# Values estimated by a neural network for real and hypothetical materials (not calculations)

ML-r²SCAN+rVV10 run on rhombohedral Tl4Nb4O13 (thallium niobium oxide) in R-3m finished: formation enthalpy = -2.3 eV/atom
ML-r²SCAN+rVV10 with HSE06 band edges run on MoO3 (100) covered by Ag (100) (remark: this method failed a lab check) finished: Schottky barrier to the conduction band = 0.3 eV
ML-r²SCAN+U+rVV10 run on rhombohedral Rb3KVCl6 (rubidium potassium vanadium chloride) in R-3c finished: hole effective mass = 33 mₑ
ML-r²SCAN+rVV10 run on CaCuInTe3 in Cm, (31-2) surface finished: VBM depth below vacuum = 4.9 eV